compound; space group; theory; refractive index at 589 nm (along c)
BaMg3GeN4; Cm; ML-r2SCAN shifted to the HSE06 gap; 2.38